Source of all values: a machine-learned model estimating the named method's output, not calculations or measurements. Some random noise has been added.

In the case of the scandium–oxygen complex (Sc(i)–O(i)) in C-type Sc2O3, the binding energy Eb (> 0 is attractive) for neutral defects from surrogate HSE is about 5.84 eV.
The association energy for neutral defects (positive means attraction) for a complex of the Au interstitial and the Al interstitial in cubic Sc₂O₃, according to surrogate HSE, is 3.68 eV.
In this work, the binding energy of the complex (energy released on pairing) for neutral pair from neutral constituents for the As-Ta pair (As_Zn–Ta_i) in zinc(II) oxide at the surrogate HSE level is about 2.40 eV.
Result for a beryllium–lithium defect pair (Be(Ga)–Li(Ga)) in CuAu-I ordered In0.5Ga0.5As (long-range-ordered alloy), surrogate HSE level, pair binding energy (neutral pair from neutral constituents, > 0 is attractive): 0.56 eV.
System: the (Sc_i–Co_i) defect complex in A-La2O3; functional: surrogate HSE; binding energy (energy released on pairing) for neutral pair from neutral constituents: 1.5 eV.
The surrogate HSE data give the pair binding energy (neutral pair from neutral constituents, energy cost of separating the pair) for a P–Cu defect pair (P_{O}–Cu_{Zr}) in monoclinic HfZrO4 (hafnium zirconate) (Pc, No. 7, compositionally ordered alloy) as about 4.0 eV.
For the (V_Al–In_La) defect complex in rhombohedral LaAlO3 (R-3c), the surrogate HSE association energy for neutral defects (> 0 is attractive) is 0.20 eV.
For the E_bind (neutral defects, energy cost of separating the pair) of the Ca-Cd pair (Ca(Ga)–Cd(Zn)) in indium gallium zinc oxide (P2/m, an ordered alloy), surrogate HSE yields about 0.87 eV.
For the pairing energy (neutral pair from neutral constituents, positive if bound) for the As–Ni complex (As_Cu–Ni_Cu) in Cu2O (Pn-3m), the surrogate HSE value is 1.3 eV.
Our surrogate HSE estimate of the pair binding energy for neutral pair from neutral constituents (isolated defects minus complex) for an iron–boron defect pair (Fe_i–B_Al) in aluminium nitride is 1.9 eV.
The surrogate HSE data give the Eb (neutral defects, positive means attraction) for the Al_B–Co_B pair in zinc blende boron monoarsenide as about 0.45 eV.
The surrogate HSE value of the binding energy E_b (positive if bound) for neutral defects for a Ni–Ni defect pair (Ni_La–Ni_La) in A-lanthanum(III) oxide is 0.3 eV.
